Machine-learning estimates, not calculations

[ML-DFT-HSE06] polar orthorhombic HfO2 (Pca21), nearest-neighbor O_i–Se_O pair: binding energy (positive if they attract) (Se_O(0) + O_i(0) → Se_O–O_i(0)) = 1.28 eV
[estimated DFT-HSE06] bixbyite In2O3 (Ia-3), nearest-neighbor W_In–Li_In pair: binding energy (positive if they attract) (Fermi level at the conduction band's bottom) = 2.56 eV
[ML-DFT-HSE06] beta-Si3N4 (P63/m), nearest-neighbor Cd_Si–C_N pair: binding energy (positive if they attract) (C_N(-1) + Cd_Si(-2) → C_N–Cd_Si(-3)) = -1.67 eV
[ML-predicted DFT-HSE06] AlN, nearest-neighbor Zn_Al–As_N pair: binding energy (positive if they attract) (between neutral defects) = 1.63 eV
[estimated DFT-HSE06] HfZrO4 (Pc), nearest-neighbor La_Hf–Cu_Hf pair, alloy with ordered site occupancy: binding energy (positive if they attract) (between neutral defects) = 1.28 eV
[ML-predicted DFT-HSE06] α-quartz SiO2 (P3221), nearest-neighbor Li_Si–As_Si pair: binding energy (positive if they attract) (As_Si(+1) + Li_Si(-3) → As_Si–Li_Si(-2)) = 3.5 eV
[surrogate DFT-HSE06] monoclinic ZrO2 (P21/c), nearest-neighbor Sc_Zr–Ga_O pair: binding energy (positive if they attract) (Ga_O(-1) + Sc_Zr(-1) → Ga_O–Sc_Zr(-2)) = 0.05 eV
[ML-DFT-HSE06] corundum (Al2O3), nearest-neighbor F_i–Zr_Al pair: binding energy (positive if they attract) (Fermi level at the valence band's top) = 0.04 eV
[ML-estimated DFT-HSE06] 2H-MoS2, nearest-neighbor Zn_Mo–Ag_Mo pair: binding energy (positive if they attract) (Fermi level at the conduction band's bottom) = -0.9 eV
[estimated DFT-HSE06] zinc-blende GaP (F-43m), Ga on P's site next to a vacancy of P: binding energy (positive if they attract) (Fermi level at mid-gap) = 1.02 eV
[estimated DFT-HSE06] zincblende SiC, nearest-neighbor Vac_Si–Au_Si pair: binding energy (positive if they attract) (Au_Si(+1) + v_Si(0) → Au_Si–v_Si(+1)) = 1.05 eV
[ML-predicted DFT-HSE06] zincblende SiGe, nearest-neighbor Si_i–Vac_Ge pair, alloy with ordered site occupancy: binding energy (positive if they attract) (between neutral defects) = 4.07 eV
[ML-DFT-HSE06] anatase (TiO2), nearest-neighbor W_Ti–C_Ti pair: binding energy (positive if they attract) (between neutral defects) = 0.37 eV
[surrogate DFT-HSE06] AlAs, nearest-neighbor Ge_Al–Ag_Al pair: binding energy (positive if they attract) (between neutral defects) = 1.99 eV
[ML-DFT-HSE06] ZnO, nearest-neighbor Cr_i–Y_Zn pair: binding energy (positive if they attract) (Y_Zn(+1) + Cr_i(0) → Y_Zn–Cr_i(+1)) = 0.2 eV
[ML-predicted DFT-HSE06] Si, nearest-neighbor Te_Si–Ag_Si pair: binding energy (positive if they attract) (Fermi level at the conduction band's bottom) = 2.13 eV
[ML-estimated DFT-HSE06] 2H-WSe2 (P63/mmc), C on W's site next to Re on W's site: binding energy (positive if they attract) (C_W(-2) + Re_W(+1) → C_W–Re_W(-1)) = 0.85 eV
[estimated DFT-HSE06] GaAs, nearest-neighbor S_As–Hf_Ga pair: binding energy (positive if they attract) (Hf_Ga(+1) + S_As(+1) + 2 e⁻ → Hf_Ga–S_As(0)) = 0.3 eV
[estimated DFT-HSE06] zircon-type HfSiO4, nearest-neighbor P_Si–Al_Hf pair: binding energy (positive if they attract) (Al_Hf(-1) + P_Si(-3) → Al_Hf–P_Si(-4)) = -0.42 eV
[surrogate DFT-HSE06] α-CaF2, nearest-neighbor Se_F–S_F pair: binding energy (positive if they attract) (Fermi level at the conduction band's bottom) = 0.41 eV
[surrogate DFT-HSE06] CuAu-I ordered InGaAs2, nearest-neighbor Y_In–Ge_Ga pair, alloy with ordered site occupancy: binding energy (positive if they attract) (Fermi level at mid-gap) = -0.01 eV
[estimated DFT-HSE06] GaN, nearest-neighbor Sn_Ga–F_N pair: binding energy (positive if they attract) (between neutral defects) = 1.11 eV
[ML-estimated DFT-HSE06] hexagonal La2O3, nearest-neighbor H_i–Fe_La pair: binding energy (positive if they attract) (Fe_La(-1) + H_i(-1) → Fe_La–H_i(-2)) = 0.44 eV
[ML-predicted DFT-HSE06] rutile GeO2 (P42/mnm), nearest-neighbor Vac_Ge–Se_O pair: binding energy (positive if they attract) (Se_O(0) + v_Ge(-3) → Se_O–v_Ge(-3)) = 2.48 eV